Calculated results with some random noise added

Task: estimate the approximate r2SCAN result for the +3 state of interstitial Mn in anatase TiO2 (unpaired electrons: 4).
Answer: energy barrier for diffusion (excluding formation) (in all three dimensions) 0.79 eV

Q: What does approximate HSE06 give for substitutional magnesium on the silicon sublattice beside substitutional germanium on the silicon sublattice in α-quartz SiO2 (P3221) (remark: the host may rearrange around Ge_Si–Mg_Si(+1); the host may rearrange around Mg_Si(+1); a lower state of Mg_Si(+1) may be missing)?
A: The binding energy for Ge_Si(0) + Mg_Si(+1) → Ge_Si–Mg_Si(+1) is 0.45 eV.

Q: What does approximate HSE06 give for a vacancy of O next to interstitial H in monoclinic HfO2 (remark: at or just beyond a band edge in HSE06)?
A: The CBM-referenced depth of ε(-2/-3) is -0.23 eV.

Q: What does approximate HSE06 give for Al on the Y sublattice and a single H interstitial side by side in cubic Y2O3?
A: The +2/+1 ionization level above the VBM is 0.21 eV.

Task: estimate the approximate HSE06 result for a V_Ga vacancy paired with a vacant O site in β-Ga2O3 (remark: v_Ga–v_O can rearrange into a lower defect).
Answer: 0/-1 thermodynamic level (from VBM) 1.94 eV

Task: estimate the approximate HSE06 result for an O_N substitution next to substitutional Si on the Ga sublattice in wurtzite GaN.
Answer: binding energy (positive if they attract) (between neutral defects) -0.41 eV

Q: What does approximate HSE06 give for As on Si's site next to interstitial Cl in diamond cubic Si?
A: The stabilization energy of the pair in As_Si(+1) + Cl_i(+1) → As_Si–Cl_i(+2) is -0.67 eV.

Q: What does approximate HSE06 give for a nearest-neighbor pair of an O atom occupying a P site and Be at an In site in cubic InP (F-43m)?
A: The binding energy with the Fermi level at mid-gap is 0.56 eV.